{"compound": "Sr3CaAl12O22", "space_group": "C2221", "method": "ML-HSE06 hybrid DFT", "estimated band-gap energy [eV]": 5.74}
{"compound": "monoclinic SrLaAgS3", "space_group": "C2/c, no. 15", "method": "ML-G0W0 with spin-orbit coupling", "estimated band-gap energy [eV]": 2.90}
{"compound": "monoclinic Li4MgZnSi2Te8", "space_group": "Cc, no. 9", "method": "ML-G0W0 with spin-orbit coupling", "estimated band-gap energy [eV]": 2.70}
{"compound": "SrInAlGeN4", "space_group": "P-421c", "method": "ML-HSE06 hybrid DFT", "estimated band-gap energy [eV]": 2.70}
{"compound": "CdIn4P4Te", "space_group": "R3m", "method": "ML-HSE06 hybrid DFT", "estimated band-gap energy [eV]": 0.80}
{"compound": "Zn4PS2Br", "space_group": "Pmn21", "method": "ML-HSE06 hybrid DFT", "estimated band-gap energy [eV]": 2.92}
{"compound": "tetragonal Ba8Ag2LaS5", "space_group": "I4/mmm, no. 139", "method": "ML-HSE06 hybrid DFT", "estimated band-gap energy [eV]": 0.00}
{"compound": "orthorhombic CaGa2O4 (monocalcium gallate)", "space_group": "Cmcm, no. 63", "method": "ML-PBE0", "estimated band-gap energy [eV]": 5.27}